a cubic ZnSe(110)/monoclinic Y₂GeO₅(110) junction was studied in ML-r²SCAN+rVV10 with HSE06 band edges, where its valence band offset of ZnSe with respect to Y₂GeO₅ equals 2.37 eV.
Within ML-DFT-r2SCAN, NiOSi2 (space group Immm) is found to have an ωp of 4.02 eV.
Within ML-DFT-HSE06, cubic ordered Cd₀.₉₃₇₅Mg₀.₀₆₂₅S (space group Im3̄m) is found to have an estimated band-gap energy of 1.01 eV.
cubic AgRhEr₂ (space group Fm3̄m) was studied in ML-r²SCAN+rVV10, where its shear elastic modulus equals 34.5 GPa.
Within ML-HSE06 + spin-orbit coupling, a GaSb₀.₅₆₂₅As₀.₄₃₇₅/Al₀.₈₇₅In₀.₁₂₅As heterostructure grown on GaAs(001) (remark: this method failed a lab check) is found to have a conduction band offset of In₀.₁₂₅Al₀.₈₇₅As with respect to GaAs₀.₄₃₇₅Sb₀.₅₆₂₅ of -0.08 eV.
amorphous SiO2/HfO2 with an oxide layer of 75% Te and 25% Zr was studied in ML-DFT-r2SCAN (remark: a learned potential made the glass; this method failed a lab check; the HfO2 is largely crystalline), where its ΔVT equals -0.718 V.
orthorhombic IrSb₂ (space group Pnnm) was studied in ML-r²SCANh (remark: without LO-TO splitting), where its highest optical phonon frequency at Γ equals 217 cm^-1.
Within ML-r²SCAN+U and HSE06, tetragonal CoSr₃Sb₂O₉ (space group I4̄m2) is found to have a static dielectric constant ε0 of 20.8.
Within an ML model of a dielectric-dependent hybrid + spin-orbit coupling, a LaScO₃/KTaO₃ heterostructure grown on BaTi₀.₂₅Ge₀.₇₅O₃(001) (remark: this method failed a lab check) is found to have a conduction band offset of KTaO₃ with respect to LaScO₃ of -2.58 eV.
Within ML-DFT-r2SCAN, a neutral Ga monovacancy (V_Ga) in cubic GaAgSr₂ (space group Fm3̄m) (in the gallium-rich limit) is found to have a defect formation energy of 0.78 eV.
A (107)-oriented surface of tetragonal SrCe₂Si₅SnPd₄ (space group I4mm) was studied in ML-DFT-r2SCAN, where its surface formation energy equals 1.10 J/m^2.
orthorhombic Ga₃PtZr₂ (space group Fmmm) was studied in ML-DFT-r2SCAN, where its estimated band-gap energy equals 0.00 eV.
monoclinic Ni₃Fe₂ScF₁₅ (space group P2₁/c) was studied in ML-r²SCAN+U, where its estimated band-gap energy equals 3.12 eV.
triclinic Al₂ZrB₂₈ (space group P1) was studied in ML-DFT-r2SCAN, where its hole effective mass equals 1.17 m_0.
monoclinic C₇H₅ClAu₂ (space group P2₁/c) was studied in ML-DFT-HSE06, where its estimated band-gap energy equals 3.36 eV.
Ga vacancy (V_Ga) diffusion in cubic Ni₈Ga₃Mn₃Zr₅ (space group Pn3̄) (path: the easiest) was studied in ML-r²SCAN on a learned potential's paths, where its diffusion energy barrier equals 1.49 eV.